Properties predicted by machine learning (not simulated directly).

We ran ML-r2SCAN on Ba<sub>3</sub>La<sub>6</sub>Sc<sub>6</sub>Al<sub>6</sub>Pt<sub>2</sub> [C2/m] and found that its plasma frequency ω<sub>p</sub> is 1.5 eV.
When intermetallic La<sub>3</sub>ScNi<sub>4</sub> [Pm] is calculated with ML-r2SCAN, the plasma frequency ω<sub>p</sub> is 3.1 eV.
When intermetallic Mn<sub>2</sub>Pd<sub>6</sub>Cu [P4<sub>2</sub>/mnm] is calculated with ML-r2SCAN, from the Fermi surface, the average unscreened plasma frequency is 4.2 eV.
We ran ML-r2SCAN on HfVCSb [P-3m1] and found that its plasma frequency ω<sub>p</sub> is 3.8 eV.
We ran ML-r2SCAN on intermetallic Hf<sub>2</sub>Ag<sub>2</sub>V<sub>3</sub> [R-3m] and found that its plasma frequency ω<sub>p</sub> is 2.4 eV.
When TbRhSi [P4/nmm] is calculated with ML-r2SCAN, the plasma frequency ω<sub>p</sub> is 3.3 eV.
When Ca3YSc3Pd16S [Cm] is calculated with ML-r2SCAN, the plasma frequency ω<sub>p</sub> is 2.9 eV.
When intermetallic Sc<sub>3</sub>Au<sub>2</sub>In [P4/mmm] is calculated with ML-r2SCAN, the plasma frequency ω<sub>p</sub> is 4.3 eV.